Surrogate-model predictions

estimated DFT-r2SCAN run on zirconium oxide ZrO2 in P21/c, monoclinic, interstitial cobalt diffusion, monoclinic, q = +3 finished: migration barrier = 3.19 eV
estimated DFT-HSE06 run on aluminum oxide Al2O3 in R-3c, rhombohedral, phosphorus–vacancy pair moving on the oxygen sublattice, corundum, q = +1 finished: migration barrier = 2.8 eV
ML-estimated DFT-r2SCAN run on SiC in P63mc, Mg migration by the interstitial mechanism, 4H, charge +2 finished: migration barrier = 2.41 eV
ML-estimated DFT-r2SCAN run on zinc telluride ZnTe in F-43m, cubic, interstitial carbon diffusion, zinc-blende, q = -2 finished: migration barrier = 0.84 eV